# Machine-learning estimates for known or invented materials (not simulated directly)

We ran ML-r2SCAN+rVV10 with HSE06 band edges on copper(111)/zirconia(001) (baddeleyite type) and found that its Φ<sub>Bn</sub> is 1.27 eV.